Estimated by a model fitted to DFT

ferroelectric orthorhombic HfO2, one Lu atom in place of a host Hf atom with one K atom in an interstitial position as its nearest neighbour by surrogate HSE06 -> complex binding energy, Lu_Hf(0) + K_i(+1) → Lu_Hf–K_i(+1) 0.18 eV